{"formula": "ScMnAlGe", "sg": "F-43m", "xc": "ML-HSE06", "predicted energy gap [eV]": 0.00}
{"formula": "orthorhombic Y₁₄Ga₁₀Pt₅", "sg": "Pnma", "case": "(001) face", "xc": "an ML model of the study of adsorption in HSE06+D4 (starting from r²SCAN's structures)", "E_ads of CO (HSE06+D4) [eV]": -2.35}
{"formula": "monoclinic LiVO₃", "sg": "P2₁", "case": "(103̄) face", "xc": "ML-r2SCAN", "E_surf [J/m²]": 0.40}
{"formula": "crystalline Nb₃VN₄/ZrO₂ gate stack", "xc": "ML-r2SCAN", "remark": "a learned potential made the glass", "rigid work of separation [J/m²]": 2.14}